Crystal  Symmetry  System  Method  Ionization potential (IP) [eV]
NbFr2F6(001) surface  C2/m, no. 12  from the bulk band edges  ML-r2SCAN meta-GGA  2.72
AlInO3(10-11) surface  P63/mmc, no. 194  from the bulk band edges  ML-HSE06 hybrid DFT  6.42
LiAcOI2  P4/nmm  (100) surface, from the bulk band edges  ML-r2SCAN+rVV10  5.97
C32H30O8S2(10-2) surface  P-1, no. 2  from the bulk band edges  ML-HSE06 hybrid DFT  5.84
Bi2FeAlO6(100) surface  P21/m, no. 11  from the bulk band edges  ML-HSE06 hybrid DFT  6.04
BaKPS4(100) surface  Pnma, no. 62  from the bulk band edges  ML-HSE06 hybrid DFT  5.29
barium gallate (BaGa2O4)  R-3c, no. 167  (0001) surface plane, from the bulk band edges  ML-HSE06 hybrid DFT  6.02
Mg3BSb3  P63/m  (0001) surface, from the bulk band edges  ML-HSE06 hybrid DFT  4.73
SrCsH2F(203) surface  P4/mmm, no. 123  from the bulk band edges  ML-r2SCAN meta-GGA  3.69
ordered Mg0.5Zn0.5S(110) surface  Pmc21, no. 26  from the bulk band edges  ML-HSE06 hybrid DFT  7.04
potassium tetrafluoroferrate(III) (KFeF4)  Pnma, no. 62  (001) surface plane, from the bulk band edges  ML-HSE06 hybrid DFT  9.32
SiP2O7  P63/m  (11-20) surface, from the bulk band edges  ML-r2SCAN meta-GGA  11.13
TaCrSr2O6(10-1) surface  P21/c, no. 14  from the bulk band edges  ML-HSE06 hybrid DFT  6.38
Pd2NiCu3O6(111) surface  I4122, no. 98  from the bulk band edges  ML-r2SCAN meta-GGA  5.27
SnCa2Br6(02-21) surface  R-3m, no. 166  from the bulk band edges  ML-HSE06 hybrid DFT  6.61
CaFeF5  P21/c  (10-4) surface, from the bulk band edges  ML-r2SCAN+U  8.53